Rough figures, taken from calculations and perturbed at random.

Turning to interstitial carbon occupying a film void with no near neighbours (site 3) in model 4 of the amorphous Ti0.33Si0.67-on-silicon contact, the approximate r2SCAN (VASP, relaxed) electron injection barrier shift amounts to -0.2 eV.
Result for Se_Si at the a-Ti0.50Si0.50/Si interface (wide sample 4, layer 1, site 3, nearest neighbors: 3 Ti, 3 Si), approximate HSE06 with spin–orbit coupling level, electron injection barrier shift: about 0.0 eV.
The electron injection barrier shift obtained with approximate r2SCAN (Ansatz, on VASP's structure) for the B-doped a-Ti0.50Si0.50/Si contact (sample 23, dopant on Si site 1 in plane 5, with 4 Si neighbors) is 0.87 eV.
The entry for a substitutional boron impurity at the amorphous-Ti0.50Si0.50-on-Si contact (sample 14, atomic plane 2, Si site 4, first shell of 3 Ti and 3 Si) records the approximate r2SCAN (VASP, relaxed) electron injection barrier shift as about -0.05 eV.
The approximate HSE06 (Ansatz, unrelaxed) result for the electron injection barrier shift of B at film void site 2 (neighbors Ti ×1, Si ×2) in a-Ti0.50Si0.50/Si contact stack sample #4 is about 0.1 eV.
This section concerns the boron dopant replacing germanium at site 3 of atomic plane 3 (coordinated by 2 Ge and 2 Si) at the interface between Si0.5Ge0.5 and amorphous Ti0.50(Si,Ge)0.50, sample 3, whose electron injection barrier shift in approximate HSE06 with spin–orbit coupling is about 0.2 eV.
